ML-r²SCAN+rVV10 with HSE06 band edges gives the PdGa(100) [P213]/MgO(100) [Fm-3m] interface (remark: this method failed a lab check) a hole barrier of 3.2 eV.
ML-r²SCAN+rVV10 with HSE06 band edges gives P6/mmm TaB2(0001) on P-3m1 CaO2H2(0001) (remark: this method failed a lab check) a hole barrier of 2.5 eV.
ML-r²SCAN+rVV10 with HSE06 band edges predicts that the DyH2(110) [Fm-3m]/GeTe(11-20) [R3m] interface (remark: this method failed a lab check; 4f levels left out) has a hole barrier of 0.4 eV.
ML-r²SCAN+rVV10 with HSE06 band edges predicts that the Ta2Si(101) [I4/mcm]/WSe2(0001) [P63/mmc] interface (remark: this method failed a lab check) has a hole barrier of 0.9 eV.
ML-r²SCAN+rVV10 with HSE06 band edges predicts that the MoP(10-10) [P-6m2]/Ba2ZnBi2(010) [Ibam] interface (remark: this method failed a lab check) has a hole barrier of -0.2 eV.
ML-r²SCAN+rVV10 with HSE06 band edges predicts that the Rh2P(100) [Fm-3m]/MgGeAs2(110) [I-42d] interface, fit 2 (remark: this method failed a lab check) has a hole barrier of 0.7 eV.
ML-r²SCAN+rVV10 with HSE06 band edges gives Im-3m Ta(111) on R3m BaTiO3(11-20) (remark: this method failed a lab check) a hole barrier of 3.4 eV.
ML-r²SCAN+rVV10 with HSE06 band edges gives the Co2B(110) [I4/mcm]/Li2S(111) [Fm-3m] interface (remark: this method failed a lab check) a hole barrier of 2.8 eV.